# A fitted model's guesses for materials that may not exist (not simulated directly)

Formula  Symmetry  Functional  Valence-band linear Rashba/Dresselhaus spin-splitting coefficient [eV Å]
Cs2Sn3Te4  Fmmm  ML-r2SCAN + spin-orbit coupling  0.0000
Ge<sub>2</sub>SiO<sub>6</sub>  #72  ML-r2SCAN + spin-orbit coupling  0.0000
C<sub>13</sub>H<sub>9</sub>FO<sub>3</sub>  #2  ML-r2SCAN + spin-orbit coupling  0.0000
K3TlO2  Pnma  ML-r2SCAN + spin-orbit coupling  0.0000
YInOS<sub>2</sub>  #129  ML-r2SCAN + spin-orbit coupling  0.0000
Sn<sub>5</sub>O<sub>2</sub>(VO<sub>4</sub>)<sub>2</sub>  #4  ML-r2SCAN + spin-orbit coupling  0.0800
GaCdAsO<sub>4</sub>  #62  ML-r2SCAN + spin-orbit coupling  0.0000
Cs<sub>3</sub>Sr<sub>2</sub>Br<sub>7</sub>  #139  ML-r2SCAN + spin-orbit coupling  0.0000